Surrogate-model predictions (not calculations)

Li₆Dy₂Ni₃CO₁₁ [C2/m] / ML-r2SCAN / hole mass 3.7 m_e
Zn2Al2O5 [P21] / ML-r²SCAN, averaged at 300 K, over all directions / mean hole mass 4.1 mₑ